Surrogate-model predictions

Q: What does ML-predicted r2SCAN+rVV10 give for NiAl (110)/ZnF₂ (110) (remark: this method failed a lab check: a work of adhesion's change between two substrates)?
A: The separation work is 0.84 J/m².

Task: estimate the ML-predicted r2SCAN+rVV10 result for a film of cubic LaRu₂ (100) on cubic CdSe (100) (remark: this method failed a lab check: work of separation).
Answer: ideal work of separation (W_sep) 2.08 J/m²